# Predictions of a model fitted to DFT for real and hypothetical materials (not first-principles results)

[ML-HSE06] cadmium gallium fluoride (CdGa₂F₈) [Imm2, #44]: electronic contribution to the dielectric constant = 2.2
[ML-HSE06] Dy₂Co₃CuBO₁₀ [P1̄, #2]: electronic contribution to the dielectric constant = 4.7
[ML-HSE06] sodium yttrium bismuth telluride (Na₃YBi₂Te₆) [C2/m, #12]: electronic contribution to the dielectric constant = 9
[ML-HSE06] lead niobium oxide (PbNb₈O₂₁) [P2/c, #13]: electronic contribution to the dielectric constant = 5.1
[ML-r²SCAN] Cu₂HgSiAs₄ [P1̄, #2]: ε_∞ (r2SCAN) = 17
[ML-r2SCAN+U and HSE06] ZnMgGeF₆ [P312, #149]: electronic contribution to the dielectric constant = 2.5
[ML-HSE06] BiHfSbO₆ [P3̄1c, #163]: electronic contribution to the dielectric constant = 4.5
[ML-r2SCAN and r2SCAN+rVV10] palladium platinum sulfide (PdPtS₄) [C2/m, #12]: electronic contribution to the dielectric constant = 15
[ML-r2SCAN and r2SCAN+rVV10] Na3VSe4 [I-42m]: electronic contribution to the dielectric constant = 4.8
[ML-r²SCAN] SrCa₂Ge₂O₇ [C2/m, #12]: electronic contribution to the dielectric constant = 3.2
[ML-r2SCAN+U and HSE06] chromium molybdenum oxide (Cr₂Mo₄O₉) [P3̄c1, #165]: electronic contribution to the dielectric constant = 6.6
[ML-HSE06] BaGa2Si2O8 [C2/c]: electronic contribution to the dielectric constant = 2.6
[ML-r2SCAN and r2SCAN+rVV10] cesium rubidium arsenide (Cs₃Rb₉As₄) [Ama2, #40]: electronic contribution to the dielectric constant = 6.4
[ML-HSE06] BaSi2O5 [Pnma]: electronic contribution to the dielectric constant = 2.6
[ML-r²SCAN] silver cadmium platinum sulfide (Ag₄CdPt₂S₇) [Cc, #9]: ε_∞ (r2SCAN) = 12
[ML-r2SCAN+U and HSE06] CaAgSbO₄ [R3̄, #148]: electronic contribution to the dielectric constant = 3.4